ML-r2SCAN+rVV10 predicts that Ge38Te32Sb30 glass (remark: a learned potential made the glass) has an energy of formation of 0.10 eV/atom.
ML-r2SCAN+rVV10 gives Al2O3–HfO2–Ta2O5 glass (41.7 mol% Al2O3, 48.5 mol% HfO2, 9.8 mol% Ta2O5) (remark: a learned potential made the glass) an energy of formation of -3.36 eV/atom.
ML-r2SCAN+rVV10 gives amorphous Si81Ca19 oxide (remark: a learned potential made the glass) an energy of formation of -3.05 eV/atom.
ML-r2SCAN+rVV10 gives amorphous Hf64Ca36 oxide (remark: a learned potential made the glass) an energy of formation of -3.62 eV/atom.
ML-r2SCAN+rVV10 predicts that amorphous Zn36In33Nb31 oxide (remark: a learned potential made the glass) has an energy of formation of -2.18 eV/atom.
ML-r2SCAN+rVV10 predicts that Bi2O3–BaO–HfO2 glass (42.9 mol% Bi2O3, 37.1 mol% BaO, 20 mol% HfO2) (remark: a learned potential made the glass) has an energy of formation of -2.09 eV/atom.
ML-r2SCAN+rVV10 gives Ta2O5-ZrO2 glass (molar ratio 63.9:36.1) (remark: a learned potential made the glass) an energy of formation of -3.15 eV/atom.
ML-r2SCAN+rVV10 gives amorphous La46Fe25Te18Al11 oxide (remark: a learned potential made the glass) an energy of formation of -2.84 eV/atom.
ML-r2SCAN+rVV10 predicts that amorphous Bi67S18Ba15 oxide (remark: a learned potential made the glass) has an energy of formation of -1.67 eV/atom.
ML-r2SCAN+rVV10 predicts that B55H17N21Si7 glass (density 2.146 g/cm³) (remark: a learned potential made the glass) has an energy of formation of -0.30 eV/atom.
ML-r2SCAN+rVV10 predicts that amorphous In50Sn26Ga24 oxide (remark: a learned potential made the glass) has an energy of formation of -1.82 eV/atom.
ML-r2SCAN+rVV10 predicts that amorphous Ti6Te69Se25 (remark: a learned potential made the glass) has an energy of formation of 0.00 eV/atom.